compound & symmetry & functional & vacuum work function [eV] \\
\hline
(001) Sc$_{2}$Fe$_{3}$Cu$_{4}$ surface & C2/m, No. 12 & ML-r2SCAN meta-GGA & 4.10 \\